crystal & space group & case & functional & remark & result \\
\hline
YAuGa & Cm & - & ML-r2SCAN meta-GGA & - & shear modulus 50 GPa \\
tetragonal Ir$_{4}$Sc$_{5}$Si$_{10}$ & P4/mbm & - & ML-r2SCAN meta-GGA & - & plasma frequency 2.89 eV \\
a-(La$_{2}$O$_{3}$)$_{0.307}$(ZrO$_{2}$)$_{0.549}$(TiO$_{2}$)$_{0.144}$ & - & - & ML-r2SCAN+rVV10 & a learned potential made the glass & formation energy -3.70 eV/atom \\
2L-CoNiSe$_{4}$ & - & - & ML-r2SCAN+rVV10 & this method failed a lab check & work of separation 0.686 J/m² \\
rhombohedral Cr$_{2}$PtAg$_{2}$S$_{6}$ & R3 & - & ML-r2SCAN meta-GGA & without LO-TO splitting & highest zone-center phonon 363 cm⁻¹ \\
orthorhombic lanthanum gallate (100)/hexagonal zinc sulfide (0001)A, lattice match 2 & - & - & ML-r2SCAN+rVV10 with HSE06 band edges & - & valence offset (film less substrate) -1.65 eV \\
hexagonal Au$_{4}$Ni$_{3}$Ta & P6$_{3}$/m & (12$\bar{3}$1)-oriented surface & ML-r2SCAN meta-GGA & - & work function 4.93 eV \\
cubic ScPd$_{3}$ (100) on an orthorhombic sodium pentasulfide (011) substrate & - & - & ML-r2SCAN+rVV10 with HSE06 band edges & this method failed a lab check & electron barrier 1.72 eV \\
Pd7Te2 & P21/c & - & ML-DFT (PBEsol) & - & shear modulus 30.2 GPa \\
ScIr contact on zinc oxide (10$\bar{1}$0) & - & - & ML-r2SCAN with HSE06 band edges & this method failed a lab check & electron barrier -0.25 eV \\
triclinic Mg$_{2}$B$_{2}$O$_{5}$ (magnesium pyroborate) & P$\bar{1}$ & Ge dopant on a B site ($\mathrm{Ge_{B}}$) & ML-r2SCAN with HSE06 band edges & further charges may be stable & transition level above valence band (0/-1) 3.72 eV \\
triclinic PbVO$_{4}$H & P$\bar{1}$ & - & ML-r2SCAN meta-GGA & - & static dielectric constant 19.1 \\
a-Si$_{20}$Te$_{39}$Se$_{41}$ (at.%) & - & - & ML-r2SCAN+rVV10 & a learned potential made the glass & density 4.31 g/cm³ \\
HfRu on CdS(000-1) & - & - & ML-r2SCAN meta-GGA & - & interface energy 0.26 J/m² \\
cubic boron phosphide (110) with a tetragonal MnPd (101) overlayer & - & - & ML-r2SCAN+rVV10 & this method failed a lab check & work of separation 2.48 J/m² \\
indium arsenide/In$_{0.375}$Al$_{0.25}$Ga$_{0.375}$As$_{0.125}$P$_{0.875}$ grown on GaSb(001) & - & - & ML-HSE06 with spin–orbit coupling & this method failed a lab check & electron barrier from the first layer into the second 0.68 eV \\
rhombohedral PdZnCa$_{3}$O$_{6}$ & R$\bar{3}$c & - & ML-r2SCAN meta-GGA & - & electronic permittivity 4.83 \\
Fdd2 Sr3As4(110) on Pn-3m Ag2O(110) & - & - & ML-r2SCAN+rVV10 with HSE06 band edges & - & valence offset (film less substrate) 0.67 eV \\
orthorhombic Zr$_{2}$ScYC$_{4}$ & Imma & - & ML-r2SCAN meta-GGA & - & estimated band gap 0.00 eV \\
Ta & Im-3m & dilute Y solute & ML-r2SCAN meta-GGA & - & heat of solution from its element 2.10 eV \\
Rb2PtCl4 (rubidium tetrachloroplatinate) & P4/mmm & diffusion of interstitial Cl, ion charge: -1, path: the easiest & ML-HSE06 on a learned potential's paths & - & migration barrier 0.75 eV \\
RhGaAl2 & P63/mmc & (10-11) surface & ML-r2SCAN meta-GGA & - & work function 4.30 eV \\
trigonal Np$_{2}$ZrLi$_{4}$Cl$_{16}$ & P$\bar{3}$1m & - & ML-r2SCAN meta-GGA & - & formation energy -2.14 eV per atom \\
C5H5N5O5 & C2/c & C and N on each other's sites, charge: 0 & ML-r2SCAN meta-GGA & - & energy to exchange two nearby atoms 1.57 eV \\
amorphous As25Te75 & - & - & ML-r2SCAN+D3 & a learned potential made the glass & estimated gap without tail states 0.90 eV \\
a-(La$_{2}$O$_{3}$)$_{0.316}$(SiO$_{2}$)$_{0.408}$(SrO)$_{0.276}$ & - & - & ML-r2SCAN meta-GGA & a learned potential made the glass & formation energy -3.42 eV/atom \\
a-Ga$_{15}$Ge$_{6}$As$_{21}$Te$_{28}$Se$_{30}$ (at.%) & - & - & an ML model of a learned potential & - & density 4.87 g/cm³ \\
tetragonal Pd$_{6}$RhSe & P4/mmm & - & ML-r2SCAN meta-GGA & - & plasma frequency 3.38 eV \\
triclinic Fe$_{2}$Co$_{3}$Si$_{3}$SnGe$_{2}$Ru & P1 & - & ML-r2SCAN meta-GGA & - & plasma frequency 2.06 eV \\
CsNaF2 & P4/nmm & - & ML-r2SCAN+rVV10 & - & electron effective mass 0.47 electron masses \\
orthorhombic BiSbO$_{4}$ (bismuth antimonate) & Pnna & (010)-oriented surface, from the bulk band edges & ML-r2SCAN meta-GGA & - & ionization energy 5.67 eV \\
monoclinic Cu$_{8}$LaBa$_{15}$O$_{24}$ & C2 & - & ML-r2SCAN+U & - & formation energy -2.27 eV per atom \\